Estimated by a model fitted to DFT

{"compound": "alpha-Al2O3", "space_group": "R-3c", "system": "Ba on Al's site next to Ga on Al's site", "method": "surrogate HSE06", "remark": "shallow levels aren't counted", "(-/3-) level relative to the valence band maximum [eV]": 7.72}
{"compound": "cubic Y2O3", "system": "K_Y–S_O", "method": "ML-predicted HSE06", "remark": "shallow levels aren't counted", "(4+/2+) level relative to the valence band maximum [eV]": 0.74}